Estimates from a network trained on simulations for possibly hypothetical materials

[ML-r²SCAN+rVV10] tetragonal MgF2(100) on top of monoclinic Ga2Se3(010) (remark: this method failed a lab check): separation work = 0.4 J m⁻²
[ML-r²SCAN+rVV10] a-Ge36Te35As29 (remark: a learned potential made the glass): mass per unit volume = 5.3 g/cm^3